Estimated by a model fitted to DFT

| compound | symmetry | case | functional | result |
|---|---|---|---|---|
| wurtzite ZnO | - | manganese at a zinc site next to tellurium on the oxygen site | ML-HSE06 | binding energy (positive if they attract) (Mn_Zn(0) + Te_O(0) → Mn_Zn–Te_O(0)) 0.36 eV |
| 3C-SiC | F-43m | As_C-O_Si pair | surrogate HSE06 | binding energy of the pair in charge state +1 1.83 eV |